# Properties predicted by machine learning for possibly hypothetical materials (not calculations)

[ML-r²SCAN+rVV10] C12H10Cl2P6O8 in P-1, #2: electron density of states mass = 5.9 m_e
[ML-r2SCAN] K7Ca15P15N12 in P3m1: electron density of states mass = 1.63 m_e
[ML-r2SCAN] CuAs3O9 in Cc, #9: electron density of states mass = 10.8 m_e
[ML-r²SCAN+U+rVV10] MgMn3O7 in R-3m, #166: electron density of states mass = 2.30 m_e